Properties predicted by machine learning for possibly hypothetical materials (not calculations).

Al1 La3 Se7 Ti1 (space group P6_3, hexagonal), (11-22) facet by ML-RPBE → H adsorption energy (RPBE) -0.1 eV